Estimated by a model fitted to DFT

P6$_{3}$/mmc Os(10$\bar{1}$0) on top of F$\bar{4}$3m InP(100) | ML-r2SCAN+rVV10 (remark: this method failed a lab check: work of separation) | interfacial work of separation 3.47 J m⁻²